These calculated values have been blurred a little, so none is exact.

In the case of H_i–H_i in hexagonal lanthanum(III) oxide, the E_bind (neutral pair from neutral constituents, energy released on pairing) from approximate HSE06 hybrid DFT is 3.63 eV.
For reference, the approximate HSE06 hybrid DFT E_bind (neutral pair from neutral constituents, energy released on pairing) for H_i–Nb_Mo in molybdenite (molybdenum(IV) sulfide) (P63/mmc, #194) is 1.52 eV.
In the case of O_N–Ge_Si in beta-trisilicon tetranitride (P63/m, #176) (remark: the host may rearrange around O_N(0)), the E_bind (neutral pair from neutral constituents, energy released on pairing) from approximate HSE06 hybrid DFT is 0.87 eV.
Our approximate HSE06 hybrid DFT estimate of the E_bind (neutral pair from neutral constituents, energy released on pairing) for F_i–Te_Si in Si (elemental silicon) is about 1.64 eV.
